Machine-learning estimates, not calculations

- Cmcm ZrSi2(001) on R-3m Bi3Se4(0001): ML-predicted r2SCAN+rVV10 work of separation 1.12 J m-2
- Ta4AlC3(0001) (P63/mmc)/LuIr2(100) (Fd-3m) junction: ML-predicted r2SCAN+rVV10 work of separation 4.9 J m-2
- I4/mcm Fe2B(211) on P21/c TaON(11-1): ML-predicted r2SCAN+rVV10 (remark: this method failed a lab check: work of separation) work of separation 1.96 J m-2
- Ti3Al(0001) (P63/mmc)/Pt2B(0001) (P63/mmc) junction: ML-predicted r2SCAN+rVV10 work of separation 5.42 J m-2
- Ba(110) on KCl(001) (rock salt structure): ML-predicted r2SCAN+rVV10 (remark: this method failed a lab check: a work of adhesion's change between two substrates) work of separation 0.22 J m-2
- Pm-3n V3Sn(100) on P-62m Pt2Ge(10-11): ML-predicted r2SCAN+rVV10 work of separation 4.03 J m-2
- Bi(0001) on ZnWO4(010) (wolframite structure): ML-predicted r2SCAN+rVV10 (remark: this method failed a lab check: a work of adhesion's change between two substrates) work of separation 0.32 J m-2
- Tc(0001) (P63/mmc)/KH(110) (Fm-3m) junction: ML-predicted r2SCAN+rVV10 (remark: this method failed a lab check: work of separation) work of separation 1.24 J m-2